# Neural-network predictions for possibly hypothetical materials (not calculations)

ML-HSE run on GdYO2Cl2 [P4mm] finished: predicted band gap = 6.1 eV
ML-r²SCAN run on SrPt2PdRh2 [P-3m1] finished: predicted band gap = 0.0 eV
ML-r2SCAN and r2SCAN+rVV10 run on ZnAs2H2S4 [I-42d] finished: electronic permittivity = 4.9
ML-r²SCAN run on Y3Ni2Ga9 [Immm] finished: shear modulus = 62 GPa
ML-r2SCAN+rVV10 run on CsAuI2F [I4/mmm] finished: mean electron mass = 0.18 m_e
ML-HSE06+SOC run on interface of In0.0625Al0.9375As0.3125Sb0.6875 with AlxGa1−xSb (x = 0.3125), pseudomorphic on GaSb(001) (remark: this method failed a lab check) finished: hole barrier from the first layer into the second = -0.4 eV
ML-r2SCAN+U run on (001)-oriented sulfur(VI) oxide surface [P4/ncc] finished: surface energy = 0.0 J/m2
ML-r²SCAN run on Sc3GeN2 [P63/mmc] finished: plasma frequency = 3.9 eV